Estimated by a model fitted to DFT

film of Al(111) on PdSi(111) by ML-r²SCAN+rVV10 (remark: this method has passed no lab check, and failed one on pairs that react) -> work of separation W_sep 2.3 J m⁻²
Cmc21 BaMgF4(010) on Pnma SrSnO3(001) by ML-r²SCAN+rVV10 -> work of separation W_sep 1 J m⁻²
KCl(110) [Fm-3m]/Th2N2Te(103) [I4/mmm] by ML-r²SCAN+rVV10 -> work of separation W_sep 0.4 J m⁻²
CdTe(100) [F-43m]/GaP(110) [F-43m] by ML-r²SCAN+rVV10 -> work of separation W_sep 0.4 J m⁻²
YB4(110) [P4/mbm]/Ge(111) [Fd-3m] by ML-r²SCAN+rVV10 (remark: this method failed a lab check: work of separation) -> work of separation W_sep 2.9 J m⁻²
MoB2(01-12) [R-3m]/VB2(10-12) [P6/mmm] by ML-r²SCAN+rVV10 -> work of separation W_sep 3.7 J m⁻²
Ti(0001) [P6_3/mmc]/Sr2Ta2O7(010) [Cmcm] by ML-r²SCAN+rVV10 (remark: this method failed a lab check: work of separation) -> work of separation W_sep 2.2 J m⁻²
LaS(100) [Fm-3m]/MoGe2(001) [Pnma] by ML-r²SCAN+rVV10 -> work of separation W_sep 1.8 J m⁻²